Mo2TcAl (#131) by ML-r²SCAN -> shear modulus of elasticity 117 GPa
Al (Im-3m), dilute Pt solute by ML-r²SCAN -> solution energy E_sol (elemental solute reference) -2.23 eV
Ge13As36Se21S30 glass by an ML model of a learned potential -> mass density ρm 3.58 g/cm^3
Ti44Mn9Fe2SiGe8 (C2/m), (30-1) surface by ML-r²SCAN -> surface formation energy 2.06 J m⁻²
BaNiO3(10-10)/SiGe(110) junction by ML-r2SCAN+rVV10 with HSE06 band edges -> valence band offset of BaNiO3 with respect to SiGe -2.08 eV
Nb3Sn(110)/tetragonal GeO2(100) Schottky contact by ML-r2SCAN+rVV10 with HSE06 band edges (remark: this method failed a lab check) -> electron injection barrier -0.08 eV
Y2Rh2Al (#15) by ML-PBEsol -> intrinsic resistivity at 300 K 75 micro-ohm cm
KRbIrPd2F10 (#59) by ML-r²SCAN -> estimated Eg 0.42 eV